Learned estimates of DFT results for possibly hypothetical materials:

Compound & Space group & Method & Modulus of elasticity in shear [GPa] \\
\hline
LiCuIn2Te4 & I-4, #82 & ML-r2SCAN+rVV10 & 16.0 \\
Sr5Al4Sb2Te6S2 & C2/m, #12 & ML-r2SCAN & 21.0 \\
La8As3Bi3N & R-3m & ML-r2SCAN+rVV10 & 31.1 \\
MgSbO3F & Immm, #71 & ML-r2SCAN+rVV10 & 80 \\
In4Se3S2 & C2/m, #12 & ML-r2SCAN+D4 & 24.3 \\
Ca2Mg4Bi3Pt4 & C2/m, #12 & ML-r2SCAN & 24.4 \\
Bi19Tl5 & Pmm2, #25 & ML-r2SCAN & 8.8 \\
MnTi16Co3O40 & P1 & ML-r2SCAN & 83 \\
Li2TlPS4 & I-42m & ML-r2SCAN & 11.8 \\
BaHfZnGa10Ni & P4/mmm, #123 & ML-r2SCAN & 36.6 \\
Ca2La2MgPtAu2 & Amm2, #38 & ML-r2SCAN & 18.6 \\
NiGeF6 & R-3 & ML-r2SCAN & 40.5 \\